At the ML-r2SCAN+rVV10 with HSE06 band edges level, tetragonal Mo$_{2}$B (101) deposited on tetragonal ZrO$_{2}$ (001) (remark: this method failed a lab check) shows an electron barrier height of 1.35 eV.
At the ML-r²SCAN level, a neutral In vacancy in Ca4Cu3In (Pmm2) (In-rich) shows a ΔE$_{f}$ of 1.27 eV.
According to ML-r²SCAN, BiLaO$_{3}$ (C2/m, No. 12) (temperature: 300) has a mean κ$_{lat}$ at room temperature with no phonon–isotope scattering (r2SCAN phonon BTE) of 2.33 W/mK.
According to ML-r2SCAN+rVV10 with HSE06 band edges, MgO (110) covered by Pt (111) has an electron barrier height of 3.63 eV.
According to ML-r2SCAN+rVV10, the (201) surface plane of BaCrC (P4/nmm, No. 129) has a work function Φ of 2.59 eV.
At the ML-r²SCAN level, Ra$_{2}$GeO$_{3}$ (Cmcm, No. 63) shows a shear modulus μ of 27.2 GPa.
At the ML-r2SCAN+U level, Mn$_{6}$Nb$_{4}$VHgI$_{13}$O$_{12}$ (P$\bar{1}$, No. 2) shows an estimated bandgap of 0.89 eV.
At the ML-r2SCAN+rVV10 level, glassy Ge$_{16}$Sb$_{4}$Te$_{36}$S$_{44}$ (at.%) (remark: a learned potential made the glass) shows a ρ of 4.12 g/cc.
At the ML-r²SCAN level, the (111) surface of La3In (Pm-3m) shows a DFT-r2SCAN adsorption energy of atomic hydrogen of -0.92 eV.
At the ML-r²SCAN level, Zn7Be8PdS16 (P1) shows a formation energy of -0.99 eV/atom.
According to ML-HSE06 + spin-orbit coupling, the Hg$_{0.0625}$Zn$_{0.375}$Cd$_{0.5625}$S$_{0.1875}$Se$_{0.8125}$/Al$_{0.75}$Ga$_{0.25}$As$_{0.5}$Sb$_{0.5}$ interface, strained to InP (001) (remark: this method failed a lab check) has a band offset VBM(Hg$_{0.0625}$Zn$_{0.375}$Cd$_{0.5625}$S$_{0.1875}$Se$_{0.8125}$) − VBM(Al$_{0.75}$Ga$_{0.25}$As$_{0.5}$Sb$_{0.5}$) of -1.02 eV.
At the ML-r²SCAN level, the (011) surface plane of NaCuZrS$_{3}$ (Pnma, No. 62) shows an ionisation energy of 4.34 eV.
According to ML-HSE06 on a learned potential's paths, copper vacancy (Vac$_\text{Cu}$) diffusion in Cu$_{2}$ZnSiSe$_{2}$S$_{2}$ (C2, No. 5) (ion charge: 1, path: the easiest) has a migration barrier of 0.82 eV.
At the ML-r2SCAN+rVV10 and PBEsol+U level, TlSbS$_{2}$ (thallium antimony sulfide) (R$\bar{3}$m, No. 166) shows a total (electronic + ionic) dielectric constant of 147.
According to ML-r2SCAN+rVV10, Cs2Ba2ErPb2Cl13 (P-1) has a hole effective mass m$_{p}$* of 3.5 m_0.
At the ML-r2SCAN+rVV10 level, Sb(0001) on Sn-ended CaSnO3(010) (orthorhombic perovskite structure) (remark: this method failed a lab check) shows an ideal work of separation of 0.57 J/m2.